All values below are estimates from a machine-learned model of what the named method would give, not calculations or measurements. Some random noise has been added.

Note on a La-for-Hf substitution next to Au at an interstitial site in monoclinic ordered Hf0.5Zr0.5O2 (Pc, alloy with ordered site occupancy): binding energy for neutral pair from neutral constituents (positive if bound) with ML-estimated HSE is 1.2 eV.
For the relaxed work of adhesion for a layer of Cu(001) on a substrate of V-terminated V₂AlC(0001) with 1.2e15 atoms/cm² of B sandwiched between them (remark: not checked against measurements), the ML-estimated r²SCAN value is 3.2 J/m2.
For the separation energy per unit area (after relaxation, impurity kept on the side that minimizes the energy) for a film of Rh(111) on LiTaO₃(10-10) with F at a coverage of 0.42 ML at the interface (remark: this method failed a lab check: a work of adhesion's change between two substrates), the ML-estimated r2SCAN+rVV10 value is 1.9 J/m2.
What does ML-estimated r²SCAN give for the interface segregation energy (lowest-energy interface site minus semiconductor bulk site) of the Al_i defect at the interface of RuZn₃ (relaxed from COD 7007706) on Si(001) (remark: an idealized interface)? about -2.07 eV.
Density functional theory with ML-estimated r²SCAN puts the interfacial segregation energy for a substitutional Be atom at the boundary between Ge(001) and a film of Lu₅Si₃ (remark: an idealized interface) at about -0.9 eV.
Within the ML-estimated HSE approximation, the binding energy of the complex for neutral pair from neutral constituents (isolated defects minus complex) for the complex formed by bromine on the oxygen site and a molybdenum interstitial in m-hafnium oxide takes the value about -0.67 eV.
Based on ML-estimated HSE, the pair binding energy (neutral pair from neutral constituents, > 0 is attractive) for Re on Ga's site next to vanadium on Ga's site in CuAu-I ordered InGaAs2 (P-4m2, an ordered alloy) is estimated at 0.6 eV.
